These calculated values have been blurred a little, so none is exact

Compound  Symmetry  System  Functional  Remark  Result
sapphire (Al2O3)  -  single C atom replacing Al paired with a vacant O site at nearest-neighbour distance  approximate HSE06  C_Al–v_O(-1) can rearrange into a lower defect; C_Al–v_O can rearrange into a lower defect  charge transition level (+1/-1) below the conduction band minimum 3.37 eV
wurtzite GaN  -  first-neighbour pair formed by the O-on-N substitution and P on the N sublattice  approximate HSE06  -  equilibrium binding energy at the valence band's top -0.17 eV
4H-SiC  P63mc  Al_Si substitution next to substitutional silicon on the carbon sublattice  approximate HSE06  -  binding energy (positive if they attract) (between neutral defects) 1.04 eV
monoclinic HfO2  P21/c  1NN complex of La substituting for Hf with the La_Hf substitutional defect  approximate HSE06  the host may rearrange around La_Hf–La_Hf(+1); a lower state of La_Hf–La_Hf(+1) may be missing; the host may rearrange around La_Hf–La_Hf(0)  transition level above valence band (+1/0) 1.13 eV